Surrogate-model predictions

Crystal & Method & Work of interfacial separation [J m⁻²] \\
\hline
P63/mmc Re(0001) on Pnma Ru2Si(010) & estimated r²SCAN+rVV10 & 5.28 \\